Approximate values: calculated results with some random noise added.

In this work, the binding energy (positive if they attract) (between neutral defects) for a germanium–zirconium defect pair (Ge_Ga–Zr_Ga) in monoclinic gallium sesquioxide at the approximate DFT-HSE06 level is about -0.35 eV.
With exchange and correlation described by approximate DFT-r2SCAN, the segregation energy (from the interior of Ge) for P in place of Ge or Si at the interface of Si0.5Ge0.5 on Ge(001) (0.78×10¹⁴ per cm²) (remark: the alloy is an ordered stand-in) is -0.1 eV.
Entry for Al on Si's site next to B on Si's site in diamond cubic Si (Fd-3m) (remark: Al_Si–B_Si(0) may not be converged): approximate DFT-HSE06 binding energy (positive if they attract) (between neutral defects) = 0.85 eV.
For Zn in place of Ga or In at the interface of In0.5Ga0.5As on InP(001) (1.43×10¹⁴ per cm²), the energy relative to the main interface site (in place of In, in the first atomic layer of InP) expected from approximate DFT-r2SCAN is -0.01 eV.
The conduction offset (film less substrate) obtained with approximate r2SCAN+rVV10 with HSE06 band edges for BaWO4 (101) grown on SnO2 (101) is about 2.65 eV.
For reference, the approximate DFT-HSE06 metastable transition level above valence band (+2/+1) for F on O's site next to a vacancy of O in α-SnO (P4/nmm) is about 0.02 eV.
For a magnesium–vacancy defect pair (Mg_Ga–Va_Ga) in hexagonal gallium mononitride (remark: Mg_Ga–v_Ga(-4) may not be converged; Mg_Ga–v_Ga can rearrange into a lower defect), the lowest energy found relative to the nearest pair (charge -4, 4.5 Å apart) expected from approximate DFT-r2SCAN is about -0.6 eV.
Entry for a magnesium–hydrogen defect pair (Mg_B–H_i) in h-boron nitride (P6_3/mmc, no. 194): approximate PBE0 transition level above valence band (0/-2) = 5.7 eV.
